None of the values below was calculated or measured; each is a machine-learned estimate of what the named method would yield. Some random noise has been added.

What does estimated HSE06 give for the association energy for neutral defects (positive if bound) of the Zn-O pair (Zn(Ge)–O(i)) in zinc-blende Si0.5Ge0.5 (an ordered alloy)? 1.1 eV.
We consider the Nb_Si–P_Ge complex in zinc-blende Si0.5Ge0.5 (an ordered alloy), for which the estimated HSE06 Eb for neutral defects (isolated defects minus complex) is 1.34 eV.
[estimated HSE06] The interstitial binding energy (relative to the existing neutral cluster and a distant neutral interstitial, positive if bound) for the Al_i defect held at the dopant-decorated vacancy S2V in diamond-cubic Ge (Fd-3m) is 3.6 eV.
Question: For a single Cr interstitial trapped by the CV complex in diamond-cubic Ge (Fd-3m) (remark: all defects neutral), what is the stepwise interstitial binding energy in estimated HSE06? Answer: about 4.70 eV.
The predicted interstitial binding energy (relative to the existing neutral cluster and a distant neutral interstitial, positive if bound) for the complex formed when an interstitial Co atom joins a vacancy with three N on neighbouring lattice sites in diamond cubic Si, using estimated HSE06, is about 0.8 eV.
In the estimated HSE06 description of Ru on Ge's site next to interstitial Ni in diamond-cubic Ge (Fd-3m), the pair binding energy (> 0 is attractive) for neutral defects is 0.86 eV.
The E$_{bind}$ for neutral pair from neutral constituents (positive if bound) obtained with estimated HSE06 for Se on Ge's site next to interstitial Au in zinc-blende SiGe (F-43m, an ordered alloy) is about 1.52 eV.
